Surrogate-model predictions

[ML-HSE06] monoclinic ZrO₂ (space group P2₁/c, no. 14), Co–N defect pair (Coᵢ–N_O): binding energy (energy cost of separating the pair) for (N_O-Coᵢ)²⁺ from N_O⁰ + Coᵢ²⁺ = 1.18 eV
[ML-estimated HSE06] monoclinic HfO₂ (space group P2₁/c, no. 14), Se–Lu defect pair (SeO–LuHf) (remark: shallow levels aren't counted): charge-state transition level (5+/7+) referenced to the VBM = 0.49 eV